a-IGTO (Sn:Ga:In = 47:34:19)
functional: ML-r²SCAN+rVV10
remark: a learned potential made the glass
density: 6.30 g/cm³

amorphous hafnium aluminum germanium zirconium oxide (Al/(Hf+Al+Ge+Zr) = 0.16, Ge/(Hf+Al+Ge+Zr) = 0.12, Zr/(Hf+Al+Ge+Zr) = 0.09)
functional: ML-r²SCAN+rVV10
remark: a learned potential made the glass
density: 7.73 g/cm³

a-BZrHfON (14.1 at.% B, 14.1 at.% Zr, 10.9 at.% Hf, 40.9 at.% O and 20.1 at.% N)
functional: ML-r²SCAN+rVV10
remark: a learned potential made the glass
density: 5.98 g/cm³

amorphous Fe67In33 oxide
functional: ML-r²SCAN+rVV10
remark: a learned potential made the glass
density: 5.92 g/cm³

W-B-Pd-Si metallic glass (14 at.% B, 9 at.% Pd and 3 at.% Si, balance W)
functional: ML-DFT-r2SCAN
remark: a learned potential made the glass
density: 16.56 g/cm³

amorphous silicon strontium oxide (Si$_{0.94}$Sr$_{0.06}$O$_{1.94}$)
functional: ML-r²SCAN+rVV10
remark: a learned potential made the glass
density: 2.38 g/cm³

amorphous tungsten silicon oxide (Si/(W+Si) = 0.41)
functional: ML-r²SCAN+rVV10
remark: a learned potential made the glass
density: 4.31 g/cm³

amorphous zinc tungsten silicon germanium oxide (W/(Zn+W+Si+Ge) = 0.19, Si/(Zn+W+Si+Ge) = 0.15, Ge/(Zn+W+Si+Ge) = 0.07)
functional: ML-r²SCAN+rVV10
remark: a learned potential made the glass
density: 5.30 g/cm³

a-Te-Sb-Ge (34 at.% Sb and 24 at.% Ge, balance Te)
functional: ML-r²SCAN+rVV10
remark: a learned potential made the glass
density: 5.78 g/cm³

amorphous Te24S76
functional: ML-r²SCAN+rVV10
remark: a learned potential made the glass
density: 3.18 g/cm³

amorphous Ti75Zr17B8 oxide
functional: ML-r²SCAN+rVV10
remark: a learned potential made the glass
density: 4.11 g/cm³

amorphous P16Se46S38
functional: ML-r²SCAN+rVV10
remark: a learned potential made the glass
density: 3.10 g/cm³

amorphous Si43Zr23Bi21Ti13 oxide
functional: ML-r²SCAN+rVV10
remark: a learned potential made the glass
density: 4.58 g/cm³

amorphous zirconium magnesium oxide (Mg/(Zr+Mg) = 0.29)
functional: ML-r²SCAN+rVV10
remark: a learned potential made the glass
density: 4.97 g/cm³

amorphous boron oxide
functional: ML-r²SCAN+rVV10
remark: a learned potential made the glass
density: 2.05 g/cm³

amorphous Ga19Sb47Se17Te17
functional: ML-r²SCAN+rVV10
remark: a learned potential made the glass
density: 5.66 g/cm³

amorphous Zr64Si36 oxynitride with 45% N
functional: ML-r²SCAN+rVV10
remark: a learned potential made the glass
density: 4.71 g/cm³

amorphous boron aluminum zinc oxide (Al/(B+Al+Zn) = 0.29, Zn/(B+Al+Zn) = 0.2)
functional: ML-r²SCAN+rVV10
remark: a learned potential made the glass
density: 2.95 g/cm³

a-Zr-As-Ta-Ge (37 at.% As, 15 at.% Ta and 5 at.% Ge, balance Zr)
functional: ML-r²SCAN+rVV10
remark: a learned potential made the glass
density: 7.78 g/cm³

amorphous Hf20Se80
functional: ML-r²SCAN+rVV10
remark: a learned potential made the glass
density: 5.89 g/cm³

a-Ge-In-Ag-S (24 at.% In, 22 at.% Ag and 22 at.% S, balance Ge)
functional: ML-r²SCAN+rVV10
remark: a learned potential made the glass
density: 6.04 g/cm³

amorphous zinc bismuth tungsten oxide (Bi/(Zn+Bi+W) = 0.23, W/(Zn+Bi+W) = 0.04)
functional: ML-r²SCAN+rVV10
remark: a learned potential made the glass
density: 6.75 g/cm³

amorphous aluminum tantalum oxide (Ta/(Al+Ta) = 0.36)
functional: ML-r²SCAN+rVV10
remark: a learned potential made the glass
density: 5.43 g/cm³

amorphous Zr53Ti24Fe16Ni7
functional: ML-DFT-r2SCAN
remark: a learned potential made the glass
density: 6.42 g/cm³